Machine-learning estimates, not calculations

{"formula": "wurtzite AlN", "case": "complex formed by titanium on the aluminum site and a chromium interstitial", "xc": "estimated HSE06", "binding energy E_b (p-type limit, E_F = E_v, energy released on pairing) [eV]": -1.62}